Approximate values from a learned model for possibly hypothetical materials.

Calculations on a neutral sulfur vacancy (VS) in Cd8Te7S (F-43m) (S-rich) with ML-r2SCAN+rVV10 yield a total moment difference (final − initial) of 0.00 μB.
Calculations on a neutral carbon vacancy (VC) in Ti4AgC3 (P63/mmc) (C-rich) with ML-r2SCAN yield a total moment difference (final − initial) of 0.00 μB.
With ML-r2SCAN, we obtain for a neutral As vacancy in BaSiAsP (I212121) (As-rich) a total moment difference (final − initial) of 1.00 μB.
With ML-r2SCAN, we obtain for a neutral selenium vacancy (VSe) in NaInSe2 (I-42d) (Se-rich) a total moment difference (final − initial) of 0.00 μB.